Rough figures, taken from calculations and perturbed at random.

Note on WTeSe on Mo0.5W0.5Te2 (remark: this method failed a lab check: barrier for holes): barrier height for holes going from Mo0.5W0.5Te2 to WTeSe with approximate r²SCAN+rVV10 with HSE06 band edges is about 0.34 eV.
The barrier height for holes going from PdS2 to WSeS obtained with approximate r²SCAN+rVV10 with HSE06 band edges for WSeS/PdS2 bilayer (remark: this method failed a lab check: barrier for holes) is 0.05 eV.
For a system consisting of PbI2/GaSe bilayer (remark: this method failed a lab check: barrier for holes), the approximate r²SCAN+rVV10 with HSE06 band edges barrier height for holes going from GaSe to PbI2 is about 0.8 eV.
[approximate r²SCAN+rVV10 with HSE06 band edges] The barrier height for holes going from HfNBr to ZrS3 for ZrS3 on HfNBr (remark: this method failed a lab check: barrier for holes) is -0.4 eV.
Approximate r²SCAN+rVV10 with HSE06 band edges | MoSe2/BiClTe bilayer (remark: this method failed a lab check: barrier for holes) | barrier height for holes going from BiClTe to MoSe2 | about -0.33 eV
Q: What is the approximate r²SCAN+rVV10 with HSE06 band edges barrier height for holes going from PtSe2 to Sb2Te2Se for Sb2Te2Se on PtSe2 (remark: this method failed a lab check: barrier for holes)? A: about -0.39 eV.
The barrier height for holes going from Mo0.25W0.75Se2 to PtS2 obtained with approximate r²SCAN+rVV10 with HSE06 band edges for PtS2/Mo0.25W0.75Se2 bilayer (remark: this method failed a lab check: barrier for holes) is 1.4 eV.
Method: approximate r²SCAN+rVV10 with HSE06 band edges; property: barrier height for holes going from PdS2 to HfSeS; structure: HfSeS/PdS2 bilayer (remark: this method failed a lab check: barrier for holes); value: -0.1 eV.
The short answer is that the approximate r²SCAN+rVV10 with HSE06 band edges barrier height for holes going from MoS2 to YOBr for YOBr/MoS2 bilayer (remark: this method failed a lab check: barrier for holes) is about 1.4 eV.
We report the approximate r²SCAN+rVV10 with HSE06 band edges barrier height for holes going from Mo0.25W0.75S2 to AlOCl for AlOCl/Mo0.25W0.75S2 bilayer (remark: this method failed a lab check: barrier for holes) as 3.38 eV.
Using approximate r²SCAN+rVV10 with HSE06 band edges, we find that the barrier height for holes going from HfNCl to BiOI for BiOI on HfNCl (remark: this method failed a lab check: barrier for holes) is about -0.75 eV.
